Machine-learning estimates, not calculations

cubic SiC (#216), interstitial vanadium diffusion, 3C, charge state 0 | ML-estimated DFT-HSE06 | migration barrier: 2.34 eV
α-Al2O3, interstitially diffusing C [+2] | ML-HSE06 | hopping barrier for long-range diffusion: 2.88 eV
cubic BN, substitutional Sr on the B sublattice paired with a missing B atom | estimated HSE06 (remark: shallow levels aren't counted) | -1/-2 thermodynamic level (from VBM): 3.02 eV
rutile GeO2, nearest-neighbor pair of Nb substituting for Ge and substitutional N on the O sublattice | ML-estimated HSE06 | complex binding energy for total charge +1: -0.16 eV
monoclinic HfO2, nearest-neighbour configuration of an interstitial N atom and Al at a site normally held by Hf | estimated HSE06 | binding energy (attraction positive) for Al_Hf(-1) + N_i(+2) → Al_Hf–N_i(+1): 1.98 eV
monoclinic ZrO2, Sc_Zr substitutional defect and the S_O substitutional defect on neighbouring sites | ML-estimated HSE06 | binding energy for S_O(+4) + Sc_Zr(-1) → S_O–Sc_Zr(+3): 1.46 eV
β-Ga2O3, Y on the Ga sublattice immediately neighbouring the Te-on-O substitution | estimated HSE06 | neutral binding energy: -0.08 eV
wurtzite AlN (P63mc), Ge on Al's site next to Nb on Al's site | surrogate HSE06 | binding energy (positive if they attract) (Ge_Al(+1) + Nb_Al(+2) → Ge_Al–Nb_Al(+3)): -1.05 eV
wurtzite BeO, Ti_Be–V_Be complex carrying total charge -2 | surrogate r2SCAN | kinetic barrier to long-range diffusion: 2.36 eV
diamond cubic Si (Fd-3m), Cu atom at an interstitial site beside Pd in place of one Si atom | surrogate HSE06 | binding energy with the Fermi level at mid-gap: 0.59 eV
HfZrO4 (Pc), Ti_Hf substitution beside a Mg atom occupying a Zr site, an ordered alloy | ML-HSE06 (remark: shallow levels aren't counted) | thermodynamic charge transition level (+2/+1) from the valence band: 0.41 eV
α-quartz SiO2, Ca on Si's site next to Ga on Si's site | surrogate HSE06 (remark: shallow levels aren't counted) | -1/-2 ionization level above the VBM: 3.57 eV
wurtzite GaN, 1NN complex of the Al-on-Ga substitution with Ta occupying one Ga site | ML-predicted HSE06 (remark: shallow levels aren't counted) | thermodynamic +1/0 level above the valence band: 2.98 eV
InGaZnO4 (P2/m), Sr substituting for Zn and La occupying one Zn site on neighbouring sites, an ordered alloy | surrogate HSE06 | charge-conserving binding energy for La_Zn(+1) + Sr_Zn(0) → La_Zn–Sr_Zn(+1): 0.09 eV
CaF2, diffusing Mo interstitials with charge +2, fluorite-type | ML-predicted HSE06 | migration barrier: 2.07 eV
hafnon, HfSiO4, S_O-Sr_Hf complex | ML-predicted HSE06 (remark: shallow levels aren't counted) | ε(+2/0) above the valence band maximum: 1.74 eV
zinc-blende CdTe (F-43m), Ti atom occupying a Cd site paired with a vacant Cd site | ML-estimated HSE06 (remark: shallow levels aren't counted) | transition level above valence band (0/-1): 1.35 eV
InP (F-43m), Mo_i in charge state +1, zinc-blende | estimated HSE06 | migration barrier: 1.2 eV